# Learned estimates of DFT results for known or invented materials (not first-principles results)

We ran ML-r2SCAN+rVV10 with HSE06 band edges on R-3c GaF3(10-14) on P213 RuSi(110) and found that its ΔEv (GaF₃ relative to RuSi) is -5.78 eV.
When orthorhombic CsS(101) covered by tetragonal CaO₂(001) is calculated with ML-r2SCAN+rVV10 with HSE06 band edges, the ΔEv (CaO₂ relative to CsS) is -2.21 eV.
We ran ML-r2SCAN+rVV10 with HSE06 band edges on Pnma BaCO3(001) on F-43m GaAs(111)B and found that its ΔEv (BaCO₃ relative to GaAs) is -3.34 eV.
We ran ML-r2SCAN+rVV10 with HSE06 band edges on orthorhombic BaCO₃(001) covered by cubic MgAl₂O₄(111) and found that its ΔEv (MgAl₂O₄ relative to BaCO₃) is 1.10 eV.
We ran ML-r2SCAN+rVV10 with HSE06 band edges on cubic C(110) covered by tetragonal Sr₃SiO₅(101), coincidence cell 4 and found that its ΔEv (Sr₃SiO₅ relative to C) is -0.79 eV.
When orthorhombic Si₂CN₄(100) covered by tetragonal WO₃(001) is calculated with ML-r2SCAN+rVV10 with HSE06 band edges, the ΔEv (WO₃ relative to Si₂CN₄) is -1.31 eV.
We ran ML-r2SCAN+rVV10 with HSE06 band edges on rhombohedral RbDyS₂(0001) covered by ferroelectric orthorhombic ZrO₂(100) (remark: 4f levels left out) and found that its ΔEv (ZrO₂ relative to RbDyS₂) is -4.75 eV.
We ran ML-r2SCAN+rVV10 with HSE06 band edges on SiC(110) (F4̄3m) covered by orthorhombic P₂O₅(100) and found that its ΔEv (P₂O₅ relative to SiC) is -5.20 eV.
We ran ML-r2SCAN+rVV10 with HSE06 band edges on P42/nmc HfO2(001) on P63/mmc BaAgSb(10-10) and found that its ΔEv (HfO₂ relative to BaAgSb) is -5.23 eV.
When hexagonal AlN(112̄0) covered by rock-salt KI(110) is calculated with ML-r2SCAN+rVV10 with HSE06 band edges, the ΔEv (KI relative to AlN) is 0.09 eV.
When cubic BeSe(100) covered by cubic CaTe(100), coincidence cell 2 is calculated with ML-r2SCAN+rVV10 with HSE06 band edges, the ΔEv (CaTe relative to BeSe) is 0.35 eV.
We ran ML-r2SCAN+rVV10 with HSE06 band edges on Pna21 MgSiN2(010) on R-3 NaBiO3(0001) and found that its ΔEv (MgSiN₂ relative to NaBiO₃) is 1.73 eV.
When orthorhombic LaGaO₃(110) covered by cubic Li₂S(110) is calculated with ML-r2SCAN+rVV10 with HSE06 band edges, the ΔEv (Li₂S relative to LaGaO₃) is 1.76 eV.
We ran ML-r2SCAN+rVV10 with HSE06 band edges on F-43m ZnTe(100) on I-42d AgAlTe2(101) and found that its ΔEv (ZnTe relative to AgAlTe₂) is 0.28 eV.
We ran ML-r2SCAN+rVV10 with HSE06 band edges on cubic CsPbCl₃(110) covered by cubic Xe(111) and found that its ΔEv (Xe relative to CsPbCl₃) is -2.67 eV.
When Fm-3m CaF2(110) on Fm-3m Rb2O(111) is calculated with ML-r2SCAN+rVV10 with HSE06 band edges, the ΔEv (CaF₂ relative to Rb₂O) is -5.06 eV.
We ran ML-r2SCAN+rVV10 with HSE06 band edges on orthorhombic BaAu₂P₄(001) covered by perovskite PrScO₃(100) (remark: 4f levels left out) and found that its ΔEv (PrScO₃ relative to BaAu₂P₄) is -2.83 eV.
We ran ML-r2SCAN+rVV10 with HSE06 band edges on tetragonal Ag₂BaGeS₄(100) covered by orthorhombic SrCaSn(101) and found that its ΔEv (SrCaSn relative to Ag₂BaGeS₄) is 0.75 eV.
When I-42d CdSnAs2(110) on Pm-3m BaSnO3(100) is calculated with ML-r2SCAN+rVV10 with HSE06 band edges, the ΔEv (CdSnAs₂ relative to BaSnO₃) is 2.39 eV.
We ran ML-r2SCAN+rVV10 with HSE06 band edges on rhombohedral RbSmSe₂(101̄4) covered by spinel MgSc₂S₄(110) (remark: 4f levels left out) and found that its ΔEv (MgSc₂S₄ relative to RbSmSe₂) is -1.13 eV.
We ran ML-r2SCAN+rVV10 with HSE06 band edges on rhombohedral BaNiF₆(112̄0) covered by monoclinic HgCdO₂(100) and found that its ΔEv (HgCdO₂ relative to BaNiF₆) is 2.85 eV.
We ran ML-r2SCAN+rVV10 with HSE06 band edges on I4/mmm Bi2O2Se(101) on Cmc21 Mg2PN3(100) and found that its ΔEv (Bi₂O₂Se relative to Mg₂PN₃) is -0.05 eV.
When orthorhombic Sr₂Si(100) covered by monoclinic Nb₂O₅(001) is calculated with ML-r2SCAN+rVV10 with HSE06 band edges, the ΔEv (Nb₂O₅ relative to Sr₂Si) is -3.69 eV.
When orthorhombic AlInN₂(100) [wurtzite (11-20)] covered by trigonal SiO₂(101̄0) is calculated with ML-r2SCAN+rVV10 with HSE06 band edges, the ΔEv (SiO₂ relative to AlInN₂) is -2.50 eV.
We ran ML-r2SCAN+rVV10 with HSE06 band edges on tetragonal SnO₂(110) covered by cubic ZnSe(110) and found that its ΔEv (ZnSe relative to SnO₂) is 2.34 eV.
We ran ML-r2SCAN+rVV10 with HSE06 band edges on F-43m GaP(110) on P-3m1 BaMg2Sb2(10-11), fit 2 and found that its ΔEv (GaP relative to BaMg₂Sb₂) is -0.74 eV.
We ran ML-r2SCAN+rVV10 with HSE06 band edges on cubic CaO(100) covered by monoclinic Pb₂O₃(100) and found that its ΔEv (Pb₂O₃ relative to CaO) is 0.03 eV.
We ran ML-r2SCAN+rVV10 with HSE06 band edges on cubic AlAs(110) covered by tetragonal CuAlSe₂(110), coincidence cell 2 and found that its ΔEv (CuAlSe₂ relative to AlAs) is -0.22 eV.
We ran ML-r2SCAN+rVV10 with HSE06 band edges on rhombohedral RbYS₂(101̄4) covered by monoclinic Cu₂GeS₃(010) and found that its ΔEv (Cu₂GeS₃ relative to RbYS₂) is 1.08 eV.
We ran ML-r2SCAN+rVV10 with HSE06 band edges on TiO₂(112) (I4₁/amd) covered by cubic MgTe₂(110) and found that its ΔEv (MgTe₂ relative to TiO₂) is 3.04 eV.
When cubic CsPbCl₃(100) covered by SiO₂(001) (P4₁2₁2) is calculated with ML-r2SCAN+rVV10 with HSE06 band edges, the ΔEv (SiO₂ relative to CsPbCl₃) is -4.17 eV.
We ran ML-r2SCAN+rVV10 with HSE06 band edges on monoclinic HfS₃(001) covered by trigonal SrSb₂O₆(101̄2), coincidence cell 2 and found that its ΔEv (SrSb₂O₆ relative to HfS₃) is -1.74 eV.